# Predictions of a model fitted to DFT for materials that may not exist (not simulated directly)

| Formula | Symmetry | Case | Functional | Remark | Result |
|---|---|---|---|---|---|
| F8MoV | P21/c, No. 14 | - | ML-r2SCAN+U | - | bulk modulus B0 20.4 GPa |
| Mg-Al-Ti-O glass (cation ratio Mg:Al:Ti = 68:24:8) | - | - | an ML model of a learned potential | - | mass per unit volume 3.05 g/cm³ |
| CdPSbZn | Pca21, No. 29 | (010) surface | ML-r2SCAN | - | γ_surf 0.46 J/m^2 |
| CuReF6 | R-3 | - | ML-r2SCAN | - | valence-band hole effective mass 4.0 m0 |
| V2MoO8(010) deposited on cubic BN(110) | - | - | ML-r2SCAN+rVV10 with HSE06 band edges | - | valence band offset Ev(film) − Ev(substrate) -0.51 eV |
| interface of SrTiO3 with SrSnO3 grown on LaScO3(001) | - | - | an ML model of a dielectric-dependent hybrid+SOC | this method failed a lab check | valence band offset Ev(first layer) − Ev(second layer) 1.03 eV |
| F6NaRb2Tl | Fm-3m, No. 225 | - | ML-r2SCAN | - | valence-band hole effective mass 5.1 m0 |
| Na2K2SnS4 | Ibam | - | ML-PBEsol | - | E_form -1.03 eV atom⁻¹ |